LiCrBO3(OH) (Cc) by ML-hybrid DFT (HSE06) -> electronic permittivity 3.6
In$_{0.0625}$Al$_{0.75}$Ga$_{0.1875}$Sb/In$_{0.4375}$Al$_{0.4375}$Ga$_{0.125}$As$_{0.8125}$Sb$_{0.1875}$ heterostructure (substrate: GaSb(001)) by ML-HSE06 + SOC (remark: this method failed a lab check) -> hole barrier from the first layer into the second 0.3 eV
Rb$_{2}$TlHg$_{3}$Sb$_{3}$Br$_{18}$ (P2$_{1}$) by ML-hybrid DFT (HSE06) -> predicted band gap 2.8 eV
SiMgYO$_{x}$N$_{y}$ glass (Si:Mg:Y = 45:33:22, O:N = 80:20) by ML-DFT (r2SCAN) (remark: a learned potential made the glass) -> predicted gap with tail states 3.5 eV
chromium monocarbide (CrC) (P$\bar{6}$m2) by ML-DFT (r2SCAN) -> phonon-limited resistivity at 300 K 10 μΩ cm
GaSb/In0.3125Ga0.6875As0.625Sb0.375 on Al0.8125Ga0.1875As(001) by ML-HSE06 + SOC (remark: this method failed a lab check) -> electron barrier from the first layer into the second -0.3 eV
Ge$_{0.14}$Te$_{0.16}$S$_{0.7}$ glass by ML-r2SCAN+rVV10 (remark: a learned potential made the glass) -> formation energy 0.0 eV/atom
GaHf$_{3}$Zr$_{3}$TaO$_{16}$ (P1) by ML-DFT (r2SCAN) -> predicted band gap 4.2 eV
Fe3V2O8 (Cmc21) by ML-r2SCAN+U and HSE06 -> electronic permittivity 5.2
Bi(0001) on BaO-ended BaSnO3(001) (cubic perovskite structure) by ML-r2SCAN+rVV10 (remark: this method failed a lab check) -> work of separation 0.4 J/m²
film of W(110) on rock salt-type ScN(001) by ML-r2SCAN+rVV10 (remark: this method failed a lab check) -> work of separation 2.3 J/m²
Im-3m Ta(111) on Fm-3m SrCl2(111) by ML-r2SCAN+rVV10 with HSE06 band edges (remark: this method failed a lab check) -> electron barrier 1.8 eV
Bi$_{3}$LaTe$_{6}$ (R$\bar{3}$m) by ML-r2SCAN and r2SCAN+rVV10 -> static dielectric constant 42
Mn$_{3}$Cu$_{5}$Ni$_{3}$O$_{14}$ (P4$_{3}$22) by ML-r2SCAN+U -> bulk modulus 180 GPa
magnesium metastannate (MgSnO$_{3}$) (R$\bar{3}$), Mg_Sn + Sn_Mg antisite pair, charge: 0 by ML-DFT (r2SCAN) -> energy to exchange two nearby atoms 1.3 eV
Rb$_{5}$Y$_{2}$Er$_{3}$S$_{10}$ (R$\bar{3}$m), diffusion of interstitial rubidium, ion charge: 1, path: the easiest by ML-HSE06 on a learned potential's paths -> migration barrier 0.4 eV